Within ML-r2SCAN, SbBe$_{4}$Au$_{6}$ (space group I$\bar{4}$2m) is found to have an E$_{form}$ of -0.08 eV/atom.
Within ML-HSE06+D3, BaB2Se4 (space group P4/nbm) is found to have a predicted energy gap of 2.73 eV.
a film of a-Ta$_{0.9}$Sm$_{0.1}$O$_{2.4}$ on GaN was studied in ML-r²SCAN with hybrid band edges (remark: a learned potential made the glass; this method failed a lab check; 4f levels left out), where its CBO (barrier for electrons) equals 1.34 eV.
Rh$_{8}$PtReZn$_{6}$Nb$_{2}$ (space group R3m) was studied in ML-r2SCAN, where its E$_{form}$ equals -0.46 eV/atom.
Within ML-r²SCAN+D3, Sb$_{15}$Se$_{34}$Si$_{33}$Te$_{18}$ glass (remark: a learned potential made the glass) is found to have a formation energy E$_{f}$ of -0.14 eV/atom.
Within ML-r²SCAN+rVV10 with HSE06 band edges, the tetragonal CuGaTe$_{2}$(110)/tetragonal Cu$_{2}$WS$_{4}$(001) interface is found to have a band offset VBM(CuGaTe$_{2}$) − VBM(Cu$_{2}$WS$_{4}$) of 1.55 eV.
CuGa$_{3}$SiO$_{8}$ (space group P2$_{1}$) was studied in ML-r2SCAN, where its m$_{h}$* equals 6.4 m_e.
the orthorhombic ZrSi$_{2}$(010)/hexagonal SrAgP(0001) contact was studied in ML-r²SCAN+rVV10 with HSE06 band edges (remark: this method failed a lab check), where its barrier height Φ$_{Bn}$ equals 1.01 eV.
the interface of β-(In$_{x}$Ga$_{1-x}$)$_{2}$O$_{3}$ (x = 0.25) with β-AlIn$_{x}$Ga$_{1-x}$O$_{3}$ (x = 0.5), (001) orientation, at the in-plane lattice constant of β-In$_{0.25}$Ga$_{1.75}$O$_{3}$ was studied in an ML model of a dielectric-dependent hybrid + SOC (remark: this method failed a lab check), where its band offset VBM(β-In$_{0.5}$Ga$_{1.5}$O$_{3}$) − VBM(β-AlIn$_{0.5}$Ga$_{0.5}$O$_{3}$) equals 0.12 eV.
the interface of BaZr$_{x}$Ti$_{1-x}$O$_{3}$ (x = 0.25) with Ba$_{x}$Sr$_{1-x}$HfO$_{3}$ (x = 0.5), (001) orientation, at the in-plane lattice constant of YScO$_{3}$ was studied in an ML model of a dielectric-dependent hybrid + SOC (remark: this method failed a lab check), where its band offset VBM(BaZr$_{0.25}$Ti$_{0.75}$O$_{3}$) − VBM(Ba$_{0.5}$Sr$_{0.5}$HfO$_{3}$) equals 0.47 eV.
amorphous Bi74Al17Zr9 oxide was studied in ML-r²SCAN with HSE06's shift (remark: a learned potential made the glass; this method failed a lab check), where its predicted Tauc band gap equals 3.22 eV.
the interface of In$_{x}$Ga$_{1-x}$P (x = 0.6875) with GaAs$_{1-x}$P$_{x}$ (x = 0.1875), (001) orientation, at the in-plane lattice constant of In$_{0.375}$Ga$_{0.625}$P was studied in ML-HSE06 + SOC (remark: this method failed a lab check), where its band offset VBM(In$_{0.6875}$Ga$_{0.3125}$P) − VBM(GaAs$_{0.8125}$P$_{0.1875}$) equals -0.29 eV.
Within ML-r2SCAN, the Re$_{2}$P/Si(110) metal-semiconductor junction is found to have an interfacial energy γ of 1.16 J m⁻².
Within ML-HSE06, Pb$_{2}$Al$_{2}$O$_{7}$ (space group Pmn2$_{1}$) is found to have a predicted energy gap of 1.75 eV.
Within ML-r2SCAN, Np$_{4}$Hf$_{3}$CeRb$_{4}$K$_{2}$O$_{22}$ (space group C2/c) is found to have an isotropic average of the lattice thermal conductivity tensor at 300 K without isotopic disorder (phonon Boltzmann equation, r2SCAN meta-GGA) of 2.70 W m-1 K-1.
Within ML-r2SCAN, the (121) face of PbPtO3 (space group No. 62) is found to have a surface energy σ of 0.91 J m⁻².
Within ML-r²SCAN+rVV10, a (11$\bar{2}$3)-oriented surface of K$_{2}$BMoS$_{2}$N$_{2}$ (space group R3m) is found to have an ionisation energy of 3.50 eV.
Within ML-HSE06, a technetium substitutional on scandium (Tc$_{\mathrm{Sc}}$) in ScBiS$_{3}$ (space group P2$_{1}$/m) (remark: further charges may be stable) is found to have a trap level E$_{t}$ − E$_{v}$ (1-/0) of 1.28 eV.
Within ML-r²SCAN+rVV10 with HSE06 band edges, HfGeO$_{4}$(001) with a Rh(001) overlayer is found to have a barrier height Φ$_{Bn}$ of 2.39 eV.
Within ML-r²SCAN+rVV10, a dilute Si solute in Bi (space group R-3m) is found to have a heat of solution with respect to the pure elemental solute of 1.23 eV.
Te$_{3}$S$_{2}$O$_{4}$F$_{22}$ (space group I4$_{1}$/a) was studied in ML-r²SCAN+rVV10, where its predicted energy gap equals 4.87 eV.
Within ML-r2SCAN, Ni$_{3}$Si$_{8}$ (space group C2/m) is found to have a ρ(300 K) of 14.2 μΩ cm.
Within ML-HSE06, Th$_{3}$Se$_{2}$S (space group Immm) is found to have a predicted energy gap of 0.00 eV.
amorphous Sb83Ta17 was studied in ML-r²SCAN+rVV10 (remark: a learned potential made the glass), where its ΔE$_{f}$ equals 0.10 eV/atom.